| crystal | space group | functional | bulk modulus [GPa] |
|---|---|---|---|
| Mo32H32P2 | P-1 | ML-r2SCAN+rVV10 | 224 |